A machine-learned model estimated all of the following values to approximate the stated functional; they are not calculations or measurements. Some random noise has been added.

The table lists the ML-estimated r2SCAN relaxed work of separation for Al-ended Ti2AlN(0001) (211 MAX structure) covered first with 1/4 ML of F and then with TiAl(101) (remark: not checked against measurements) as about 1.6 J/m2.
The value we adopt for the ML-estimated r2SCAN work of adhesion (energy per area to part the interface into relaxed surfaces, leaving the impurity where the energy is lower) of the Rh(001)/HfO2(-111) (baddeleyite structure) junction incorporating 6.9 O atoms per square nanometre (remark: not checked against measurements) is 0.84 J/m2.
Property: film-substrate work of separation (including relaxation, with the impurity remaining on the surface where it is more stable); system: the Sb(0001)-on-Sr-ended cubic perovskite-type SrMoO3(001) interface carrying H impurities at 2.4e14 cm⁻² (remark: this method has passed no lab check, and failed one on pairs that react); ML-estimated r2SCAN+rVV10 value: 0.7 J/m2.
Property: relaxed work of separation (cost per unit area of detaching the film, with the impurity on the more favourable face); system: In(101) on ZrO2(001) (tetragonal zirconia structure) with 1.1e15 O atoms per square centimetre where the two meet (remark: not checked against measurements); ML-estimated r2SCAN value: about 0.0 J/m².
Question: For Rh(111) bonded to Ni2B(101) (CuAl2 structure) with Cl at 13.4 atoms per nm² in between (remark: this method has passed no lab check, and failed one on pairs that react), what is the relaxed interfacial work of separation in ML-estimated r2SCAN+rVV10? Answer: about 2.1 J/m².
With exchange and correlation described by ML-estimated r2SCAN, the interfacial work of separation (both surfaces relaxed, impurity retained by the one that binds it more strongly) for the Pb(001)/N-ended Ti3AlN(001) (antiperovskite structure) interface with O at 1.09 monolayer coverage (remark: not checked against measurements) is 0.1 J/m2.
